Approximate values from a learned model for materials that may not exist:

C22H24N2O6 in P-1, at 300 K by ML-r²SCAN => isotopically pure lattice thermal conductivity 1.7 W/(m K)
triclinic Pu$_{2}$Fe$_{8}$Cu$_{3}$F$_{48}$ in P$\bar{1}$, at 300 K by ML-r2SCAN+rVV10 => isotopically pure lattice thermal conductivity 1.7 W/(m K)
orthorhombic CdTe$_{2}$O$_{5}$ in Pbcn, at 300 K by ML-r²SCAN => isotopically pure lattice thermal conductivity 1.3 W/(m K)
NaGaO2 in Pna21 by ML-r2SCAN+rVV10 => mean lattice thermal conductivity with one isotope of each element at 300 K by the Boltzmann equation in r2SCAN 10 W/(m K)